Surrogate-model predictions

At the ML-predicted r2SCAN+rVV10 level, the YIr2(110)/TiAl3(101) interface shows a work per unit area to separate the interface into two free surfaces of 4.27 J/m2. At the ML-predicted r2SCAN+rVV10 level, P63/mmc TaS2(0001) on I4/m Ba2CaWO6(101) (remark: this method failed a lab check: work of separation) shows a work per unit area to separate the interface into two free surfaces of 0.71 J/m2. According to ML-predicted r2SCAN+rVV10, a Pb(111) coating on O-terminated delafossite-type PtCoO2(0001) (remark: this method has passed no lab check, and failed one on pairs that react) has a reversible work per unit area to separate the interface into two free surfaces of 2.42 J/m2. According to ML-predicted r2SCAN+rVV10, the cubic NbN(100)/V3Si(100) interface has a work per unit area to separate the interface into two free surfaces of 3.09 J/m2. According to ML-predicted r2SCAN+rVV10, the Y4C5(100)/Pb(111) interface has a work per unit area to separate the interface into two free surfaces of 1.25 J/m2. At the ML-predicted r2SCAN+rVV10 level, Cmcm YSi(010) on I4/mmm Dy2O2Te(101) (remark: this method failed a lab check: work of separation) shows a work per unit area to separate the interface into two free surfaces of 1.38 J/m2. At the ML-predicted r2SCAN+rVV10 level, R-3m Bi4Se3(0001) on Pm-3m PrHg(110) shows a work per unit area to separate the interface into two free surfaces of 1.63 J/m2. At the ML-predicted r2SCAN+rVV10 level, the Fe3O4(110)/MgRh2O4(110) interface (remark: this method failed a lab check: work of separation) shows a work per unit area to separate the interface into two free surfaces of 2.7 J/m2. According to ML-predicted r2SCAN+rVV10, the Ta2GaC(0001)/CaMg2Bi2(10-11) interface (remark: this method failed a lab check: work of separation) has a work per unit area to separate the interface into two free surfaces of 1.76 J/m2. At the ML-predicted r2SCAN+rVV10 level, the PtSe2(0001)/PtTe(0001) interface shows a work per unit area to separate the interface into two free surfaces of 0.39 J/m2. According to ML-predicted r2SCAN+rVV10, R-3 NiTiO3(0001) on P4mm PbTiO3(100) has a work per unit area to separate the interface into two free surfaces of 1.71 J/m2. According to ML-predicted r2SCAN+rVV10, La(111) on TaB(101) (CrB structure) (remark: this method has passed no lab check, and failed one on pairs that react) has a reversible work per unit area to separate the interface into two free surfaces of 2.99 J/m2. At the ML-predicted r2SCAN+rVV10 level, Cmcm YSi(001) on P63/mmc Mg(0001) shows a work per unit area to separate the interface into two free surfaces of 1.43 J/m2. According to ML-predicted r2SCAN+rVV10, the LaSe(100)/BaBiO3(111) interface (remark: this method failed a lab check: work of separation) has a work per unit area to separate the interface into two free surfaces of 3.25 J/m2. At the ML-predicted r2SCAN+rVV10 level, Pnma SrCO3(001) on Fm-3m ZrO2(110) shows a work per unit area to separate the interface into two free surfaces of 1.42 J/m2. At the ML-predicted r2SCAN+rVV10 level, the CoB(110)/GaP(100) interface (remark: this method failed a lab check: work of separation) shows a work per unit area to separate the interface into two free surfaces of 2.59 J/m2. At the ML-predicted r2SCAN+rVV10 level, the α-W(110)/P(010) interface (remark: this method failed a lab check: work of separation) shows a work per unit area to separate the interface into two free surfaces of 2.93 J/m2. According to ML-predicted r2SCAN+rVV10, the VTc(111)/PdTe(0001) interface has a work per unit area to separate the interface into two free surfaces of 4.22 J/m2. According to ML-predicted r2SCAN+rVV10, the Cu(100)/CoAl2O4(100) interface (remark: this method failed a lab check: work of separation) has a work per unit area to separate the interface into two free surfaces of 1.57 J/m2. According to ML-predicted r2SCAN+rVV10, the RbNdSe2(10-14)/Ag2BaGeS4(100) interface has a work per unit area to separate the interface into two free surfaces of 0.36 J/m2. According to ML-predicted r2SCAN+rVV10, the Ti2O(01-11)/CoGe2(110) interface has a work per unit area to separate the interface into two free surfaces of 3.34 J/m2. At the ML-predicted r2SCAN+rVV10 level, I4/m Hf5Te4(110) on P4/nmm SnO(001) (remark: this method failed a lab check: work of separation) shows a work per unit area to separate the interface into two free surfaces of 0.6 J/m2. According to ML-predicted r2SCAN+rVV10, the LuIr2(110)/ErMg(110) interface has a work per unit area to separate the interface into two free surfaces of 3.97 J/m2. According to ML-predicted r2SCAN+rVV10, the BeF2(10-10)/ScAlO3(100) interface has a work per unit area to separate the interface into two free surfaces of 1.83 J/m2.